Estimated by a model fitted to DFT

crystal & functional & remark & interfacial work of separation [J/m²] \\
\hline
Cu3Au(100) [Pm-3m]/RhSi(100) [P213] stack & surrogate r2SCAN+rVV10 & - & 3.1 \\
VRh3(100) [Pm-3m]/CoAl(100) [Pm-3m] stack & surrogate r2SCAN+rVV10 & - & 5.5 \\
Nb(110) [Im-3m]/LiB3O5(100) [Pna21] stack & surrogate r2SCAN+rVV10 & this method failed a lab check: work of separation & 1.1 \\
NiAs(10-11) [P63/mmc]/FeP2(101) [Pnnm] stack & surrogate r2SCAN+rVV10 & this method failed a lab check: work of separation & 2.6 \\
Ga(010) coating on LaInO3(001) & surrogate r2SCAN+rVV10 & this method failed a lab check: a work of adhesion's change between two substrates & 1.4 \\
Im-3m Nb(110) on P213 OsSi(100) & surrogate r2SCAN+rVV10 & this method failed a lab check: work of separation & 5.3 \\
YCu5(10-10) [P6/mmm]/Cu6Sn5(110) [C2/c] stack & surrogate r2SCAN+rVV10 & - & 2.7 \\
Ba(110) coating on YOF(0001) & surrogate r2SCAN+rVV10 & this method failed a lab check: a work of adhesion's change between two substrates & 0.5 \\
Fm-3m Pt(100) on Fd-3m NdMg2(110) & surrogate r2SCAN+rVV10 & - & 4.6 \\
Pm-3m YAg(111) on Cmcm TaB(111) & surrogate r2SCAN+rVV10 & - & 3 \\
Th(111) [Fm-3m]/CaCd2Sb2(01-11) [P-3m1] stack & surrogate r2SCAN+rVV10 & this method failed a lab check: work of separation & 1.5 \\
Fm-3m MgS(100) on P-3m1 CaCd2P2(0001) & surrogate r2SCAN+rVV10 & - & 0.6 \\
V8N(100) [P42/mnm]/MgO(100) [Fm-3m] stack & surrogate r2SCAN+rVV10 & this method failed a lab check: work of separation & 1.6 \\
Cmcm TiSi2(001) on Pnma PdGe(101) & surrogate r2SCAN+rVV10 & - & 2.4 \\
YB4(001) [P4/mbm]/CaO2(001) [I4/mmm] stack & surrogate r2SCAN+rVV10 & this method failed a lab check: work of separation & 6.1 \\
P6/mmm ScB2(10-11) on P6/mmm TaB2(10-12) & surrogate r2SCAN+rVV10 & - & 3.1 \\
TiO2(101) [I41/amd]/Ca2SiO4(010) [Pnma] stack & surrogate r2SCAN+rVV10 & - & 1.3 \\
Ti3InN(100) [Pm-3m]/NbN(10-10) [P-6m2] stack & surrogate r2SCAN+rVV10 & - & 4.5 \\
ScPt3(111) [Pm-3m]/PdCoO2(01-15) [R-3m] stack & surrogate r2SCAN+rVV10 & - & 2.7 \\
Cmce Ga(100) on P63/mmc TaS2(0001) & surrogate r2SCAN+rVV10 & - & 0.9 \\
NbSi2(10-10) [P6222]/Nb3B4(001) [Immm] stack & surrogate r2SCAN+rVV10 & - & 4.1 \\
Al(111) [Fm-3m]/CaMg2As2(10-11) [P-3m1] stack & surrogate r2SCAN+rVV10 & this method failed a lab check: work of separation & 0.7 \\
FeCo(110) [Pm-3m]/MgMoN2(10-12) [P63/mmc] stack & surrogate r2SCAN+rVV10 & this method failed a lab check: work of separation & 3.2 \\
PtCoO2(0001) [R-3m]/BaO2(110) [I4/mmm] stack & surrogate r2SCAN+rVV10 & this method failed a lab check: work of separation & 1.9 \\